crystal; symmetry; system; theory; remark; result
TiTa gate on a-Al2O3; -; -; ML-r2SCAN; "a learned potential made the glass; this method failed a lab check"; effective metal work function 3.75 eV
LuMn; Pm-3m; -; ML-PBEsol + SOC; -; ρ(300 K) 41.8 μΩ-cm
BiAlxSc1−xO3 (x = 0.75)/LaxBi1−xScO3 (x = 0.5) heterojunction (substrate: LaAlO3(001)); -; -; an ML model of a dielectric-dependent hybrid + SOC; this method failed a lab check; ΔEv (BiAl0.75Sc0.25O3 relative to La0.5Bi0.5ScO3) -0.08 eV
K2(HSiO3)F·H2O; P2_1/m; -; ML-r2SCAN; -; compression modulus 30.1 GPa
Li12V26N39; P-3; -; ML-r2SCAN; -; estimated energy band gap 0.00 eV
O3PbRe; Fd-3m; neutral V(O) center, μ_O at the O-rich limit; ML-r2SCAN; -; defect formation energy 4.06 eV
BaO9Sn4; Pmmn; H(i) center; ML-r2SCAN with HSE06 band edges; further charges may be stable; acceptor level (0/−) above Ev 3.71 eV
Mo2Na2O8Ra; C2/c; -; ML-HSE06; -; estimated energy band gap 5.87 eV
GdB2 on Ge(110); -; -; ML-r2SCAN; -; interfacial energy 0.28 J m-2
glassy Ta2O5–PbO (48.1 mol% Ta2O5, 51.9 mol% PbO); -; -; ML-r2SCAN with HSE06's shift; "a learned potential made the glass; this method failed a lab check"; estimated Eg (Tauc) 4.17 eV
Ba2CdSb2; Ibam; (010) surface; ML-r2SCAN+rVV10; -; surface energy per unit area 0.46 J m-2
MnO6Pt2; P-31m; -; ML-HSE06; -; estimated energy band gap 0.84 eV
NiSi(001)/SnO2(100) Schottky contact, fit 2; -; -; ML-r2SCAN+rVV10 with HSE06 band edges; this method failed a lab check; electron Schottky barrier -0.40 eV
Ag3Bi2KRb2; R-3m; -; ML-r2SCAN+rVV10; -; effective mass of holes 0.72 m₀
MnMo2Nb; Pmma; -; ML-r2SCAN; -; ωp 4.42 eV
YAuRu2O6; P-1; -; ML-r2SCAN; -; compression modulus 141 GPa
(21-31) B2Ce surface; P6/mmm; -; ML-r2SCAN; -; vacuum work function 2.56 eV
Ba2CuRuO6; Fm-3m; -; ML-HSE06; -; estimated energy band gap 0.03 eV
CrCu5; C2/m; -; ML-r2SCAN; -; ωp 4.29 eV
LaPt5 on AlGaAs2(110); -; -; ML-r2SCAN with HSE06 band edges; this method failed a lab check; electron Schottky barrier 0.97 eV
AsBiSn; P2_1; -; ML-r2SCAN+rVV10; -; ωp 4.95 eV
B6Na8S19Tb2; Cmcm; -; ML-r2SCAN+rVV10; -; formation energy -1.11 eV atom⁻¹
(110) RbS3Tl surface; Cmc2_1; -; ML-r2SCAN+rVV10; -; E_vac − E_VBM 4.18 eV
Ni2SrI6; P-31m; (0001) surface; ML-r2SCAN+rVV10; -; E_vac − E_VBM 6.30 eV
glassy La2O3–Al2O3–Sc2O3–SiO2 (45 mol% La2O3, 28.4 mol% Al2O3, 10.1 mol% Sc2O3, 16.5 mol% SiO2); -; -; an ML model of a learned potential; -; dens. 4.84 g/cm^3
Mg2SiO4(100) on top of Ge(111); -; -; ML-r2SCAN+rVV10 with HSE06 band edges; -; ΔEv (Mg2SiO4 relative to Ge) -3.49 eV
Ga2S8SrY9; P2/m; -; ML-r2SCAN; -; formation energy -2.00 eV atom⁻¹
β-AlAu2; -; -; ML-r2SCAN; -; formation energy -0.31 eV atom⁻¹
double-layer AcCl3; -; -; ML-r2SCAN+rVV10; this method failed a lab check; work of adhesion 0.290 J m-2
(10-10) AgAuMg2NaO surface; P-3m1; -; ML-r2SCAN; -; vacuum work function 3.09 eV
Ba2O6TiZr; R3m; V(O) center, at the defect's most favorable μ limit; ML-r2SCAN with HSE06 band edges; further charges may be stable; midgap formation energy -2.37 eV
Hf2SiO6; P42/mnm; -; ML-r2SCAN; -; ε∞ (r2SCAN) 4.22